Please note that all values here are machine-learned estimates of the indicated method's results, not actual calculations or measurements. Some random noise has been added.

Surrogate r2SCAN | the Ti2Pd/Si(110) heterointerface hosting Bi on the Si sublattice (remark: an idealized interface) | minimum segregation energy (interface minus semiconductor interior, at the most favourable site) | -1.8 eV
We consider the nearest-neighbour pair of a substitutional W atom and the Ti_i defect in Si, for which the surrogate HSE06 complex binding energy (sum of the two neutral formation energies minus that of the neutral pair) is about 2.5 eV.
The surrogate HSE06 value of the interstitial binding energy (relative to the existing neutral cluster and a distant neutral interstitial, positive if bound) for silicon containing interstitial Ni attached to a complex of one vacancy and four Ga on adjoining lattice sites is 2.0 eV.
The pairing energy (isolated neutral defects minus neutral pair, positive if bound) for the 1NN complex of Bi occupying one Ge site with the B-on-Ge substitution in Ge, according to surrogate HSE06, is 1.1 eV.
Based on surrogate HSE06, the total neutral-cluster binding energy for a complex of one vacancy and one Al and two Zn on adjoining lattice sites in Ge (Fd-3m) is estimated at about 2.48 eV.
Surrogate r2SCAN+rVV10 predicts the relaxed film-substrate work of separation for the Cd(0001)/HfC(001) (rock salt structure) stack with 2.8 atoms of S per square nanometre between the layers (remark: this method has passed no lab check, and failed one on pairs that react) to be 1.2 J/m2.
Here the association energy (energy released on pairing, with all species neutral) for one Cr atom in an interstitial position paired with the Ru_Si substitutional defect at nearest-neighbour distance in Si (Fd-3m) is given by surrogate HSE06 as 2.18 eV.
Using surrogate HSE06, we find that the neutral-state binding energy for Pd at a site normally held by Si adjacent to interstitial Sc in Si is 2.01 eV.
In surrogate r2SCAN, the interfacial segregation energy associated with a single Ti interstitial located at the Si(001)/amorphous Sc0.6La0.4O1.5 boundary (remark: an idealized interface; a learned potential made the glass) is -2.1 eV.
For the defect in Si made by adding one Hf atom in an interstitial position to a single C3V defect, the surrogate HSE06 trapping energy (energy released when the neutral cluster binds one more neutral interstitial) is 5.6 eV.
Question: For a pair of adjacent defects in SiGe comprising B occupying one Si site and a single Au atom replacing Ge, what is the pair binding strength (energy by which the neutral pair lies below its separate neutral constituents) in surrogate HSE06? Answer: -0.1 eV.
System: one Nb atom in an interstitial position where Gd3Si5 (AlB2 type with ordered vacancies) meets SiGe(110) (remark: an idealized interface); functional: surrogate r2SCAN; segregation energy: about -2.5 eV.
The predicted binding energy for the nearest-neighbour configuration of an extra Fe atom between lattice sites and interstitial Nb in germanium (remark: all defects neutral), using surrogate HSE06, is 1.45 eV.
What does surrogate HSE06 give for the neutral binding energy (referenced to the two isolated neutral defects, positive if pairing is favoured) of silicon containing the Hf_i defect and O substituting for Si as nearest neighbours? 2.90 eV.
